# Properties predicted by machine learning (not simulated directly)

* NaBiWO4(SO4) in I-4, No. 82: ML-r2SCAN effective mass of holes 1.65 m_0
* Rb2Na2In2Si3F18 in P-1, No. 2: ML-r2SCANh electronic part of the relative permittivity (εel) 2.16
* AlN/CdxZn1−xO (x = 0.1875) heterojunction on ZnO(0001): ML-HSE06 + SOC (remark: this method failed a lab check) ΔEv (AlN relative to Cd0.1875Zn0.8125O) -0.52 eV
* TiPdSi (titanium palladium silicide) in F-43m, No. 216, titanium monovacancy (VTi): ML-HSE06 (remark: further charges may be stable) (+/0) defect level above the top of the valence band 0.35 eV
* K2Nb3SbO11 in C2, (001) surface: ML-r2SCAN specific surface energy 0.87 J/m^2
* Sn6Ge (tin germanide) in P-1, No. 2: ML-r2SCAN ωp 4.29 eV
* Mg5Sn2Bi2H14Ru3 in P-4m2, No. 115, ruthenium interstitial (Ru_i): ML-r2SCAN with HSE06 band edges (remark: further charges may be stable) (+/0) defect level above the top of the valence band 0.99 eV
* MnGaFe3Co2Ge in I-4, No. 82: ML-PBEsol electron-phonon resistivity at 300 K 24.6 uOhm cm
* F dissolved in Co (hcp) at 600 K: ML-r2SCAN Gibbs free energy of grain boundary segregation -1.13 eV
* Cd2SnSb (cadmium tin antimonide) in Pmn21, No. 31: ML-r2SCAN predicted VBM–CBM gap 0.00 eV
* Nd7CuGe3Cl10 in Cc, No. 9: ML-r2SCAN+rVV10 mean κ_lat at 300 K with no phonon–isotope scattering (r2SCAN phonon BTE) 1.11 W/mK
* Y4GeO8 in Pnma, No. 62, antimony incorporated on the germanium sublattice (SbGe): ML-r2SCAN with HSE06 band edges (remark: further charges may be stable) (0/-) defect level above the top of the valence band 2.61 eV
* a-SiTeSe (atomic ratio Si:Te:Se = 21:60:19): ML-r2SCAN+rVV10 (remark: a learned potential made the glass) density 4.61 g/cc
* a-Al–Si–B–Mg–O–N (19.8 at.% Al, 11.9 at.% Si, 7 at.% B, 5.3 at.% Mg, 29.7 at.% O and 26.3 at.% N): ML-r2SCAN+rVV10 (remark: a learned potential made the glass) Young's modulus E 160 GPa
* Ga2Cu2Sn2O7 (gallium copper tin oxide) in Cmme, No. 67, (0 1 0) slab: ML-r2SCAN specific surface energy 0.38 J/m^2
* film of Ba3As2O8(0001) [R-3m] on La2Hf2O7(110) [Fd-3m], coincidence cell 2: ML-r2SCAN+rVV10 with HSE06 band edges ΔEv (Ba3As2O8 relative to La2Hf2O7) -0.42 eV